Neural-network predictions for possibly hypothetical materials

* Ca1 Co4 La8 (space group C2/m, no. 12): ML-DFT (r2SCAN) ħω_p 2.10 eV